Surrogate-model predictions

{"formula": "film of Sr₂Nb₅O₉(001) [P4/mmm] on Ta₂B(211) [I4/mcm]", "xc": "ML-estimated r2SCAN+rVV10", "work of separation [J/m²]": 2.28}
{"formula": "film of Pt₂Si(101) [I4/mmm] on Ti₅Si₃(10-11) [P6₃/mcm]", "xc": "ML-estimated r2SCAN+rVV10", "work of separation [J/m²]": 3.66}
{"formula": "film of Ru(0001) [P6₃/mmc] on Bi₂Ru₂O₇(111) [Fd-3m]", "xc": "ML-estimated r2SCAN+rVV10", "work of separation [J/m²]": 2.8}
{"formula": "Pmmn Cu3Al(100) on P6/mmm MgB2(10-10)", "xc": "ML-estimated r2SCAN+rVV10", "work of separation [J/m²]": 3.06}
{"formula": "film of TaAs(101) [I4₁md] on YF₃(010) [Pnma]", "xc": "ML-estimated r2SCAN+rVV10", "remark": "this method failed a lab check: work of separation", "work of separation [J/m²]": 0.66}
{"formula": "film of Ti₆Ge₅(010) [Ibam] on Ag(111) [Fm-3m]", "xc": "ML-estimated r2SCAN+rVV10", "work of separation [J/m²]": 2.1}
{"formula": "film of LaRh(010) [Cmcm] on ZnSe(110) [F-43m]", "xc": "ML-estimated r2SCAN+rVV10", "remark": "this method failed a lab check: work of separation", "work of separation [J/m²]": 1.04}
{"formula": "R-3m Bi2Te2S(0001) on Pmn21 Ag3AsS4(010)", "xc": "ML-estimated r2SCAN+rVV10", "work of separation [J/m²]": 0.3}
{"formula": "P-3m1 PdTe2(0001) on Pmn21 Cu2ZnSiS4(010)", "xc": "ML-estimated r2SCAN+rVV10", "remark": "this method failed a lab check: work of separation", "work of separation [J/m²]": 0.38}
{"formula": "film of YSi₂(10-11) [P6/mmm] on BaCO₃(001) [Pnma]", "xc": "ML-estimated r2SCAN+rVV10", "remark": "this method failed a lab check: work of separation", "work of separation [J/m²]": 0.47}
{"formula": "film of In₂Ge₂O₇(010) [C2/m] on CaIn₂P₂(0001) [P6₃/mmc]", "xc": "ML-estimated r2SCAN+rVV10", "work of separation [J/m²]": 1.71}
{"formula": "film of PdGa(110) [P2₁3] on Cu₂O(110) [Pn-3m]", "xc": "ML-estimated r2SCAN+rVV10", "remark": "this method failed a lab check: work of separation", "work of separation [J/m²]": 1.94}